Surrogate-model predictions

According to ML-estimated r2SCAN+rVV10, Ba<sub>2</sub>Nb<sub>5</sub>O<sub>9</sub>(001)/PrMg<sub>2</sub>(110) has a work of interfacial separation of 1.96 J m⁻².
According to ML-estimated r2SCAN+rVV10, Pt<sub>5</sub>Se<sub>4</sub>(001)/cesium lead fluoride (100) (remark: this method failed a lab check: work of separation) has a work of interfacial separation of 0.43 J m⁻².